Ag(111)–KMgF3(110) interface | ML-r2SCAN+rVV10 with HSE06 band edges | electron barrier 3.50 eV
Pd3Ag4Au intermetallic (Immm, orthorhombic) | ML-r²SCAN | bulk modulus 137 GPa
CaZn7O8 (Cm), Y on Ca's site | ML-HSE06 (remark: further charges may be stable) | transition level above valence band (+1/0) 2.80 eV
GaN covered by a-Nb0.9Nd0.1O2.4 | ML-r2SCAN with hybrid band edges (remark: a learned potential made the glass; this method failed a lab check; 4f levels left out) | electron barrier 0.89 eV